Estimates, from a fitted model

# ML-estimated fundamental band gap [electronvolts]; ML-estimated thermal conductivity κ [W/(m K)]; ML-estimated melting temperature [kelvins]
Mg0.8Hg0.2S = 2.98 2.31 1529
NaSi3Se3 = 2.23 1.66 906
LiAl0.74In0.26Te2 = 2.35 2.63 1037
Zn0.6Sn0.4S = 1.96 1.32 1048
Sr2V2W2O11 = 1.68 2.84 1767
CrPt3N4 = 0.46 31.2 1551
Ba2MnAg1.86Se1.75S0.25O2 = 1.24 1.12 1465
Immm Ba3S2Se = 3.49 3.25 2114
InAs0.63Sb0.37 = 0.13 8.2 962
Ba3Bi(VO4)3 = 2.70 1.38 1522
CsLiS = 3.73 1.17 1083
CsTaMoO6 = 3.25 1.57 1522
Ta0.1Nb1.9O5 = 3.41 2.31 1752
AuGdO8P2 = 3.14 3.47 1260
Sr0.8La0.2ZrO3 = 5.46 2.48 2579
CsTlTeS3 = 2.07 0.488 726
YbBiO3 = 3.29 2.38 1882
SrCuOBr = 2.96 1.91 1334
Cu0.2Al1.8Se1.9 = 2.00 2.18 1243
BaAg8O5 = 1.55 0.84 1173
TiMn0.66Zn0.34O3 = 2.25 2.76 1647
NaInS1.84Te0.16 = 2.67 1.19 1135
SmMgO2 = 2.78 14.6 2298
K4Ru2F10O (No. 61) = 2.07 1.13 852
P21 Ba1.84Zn0.16As2Se5 = 1.48 0.55 979
CsZnAsS3 = 2.71 0.76 883
Ni1.07Al0.3Ga1.64Te4 = 0.59 1.91 998
Sc(CuO)3 = 2.17 1.84 1498
Dy2Rb2Ti3Se10 = 0.62 0.65 1303
Rb4Bi2CdCl12 = 3.14 0.369 830
Na2Zn0.9Hg2.1Ti2S8 = 2.06 0.70 944
Al0.39Ga0.61As = 1.93 13.0 1479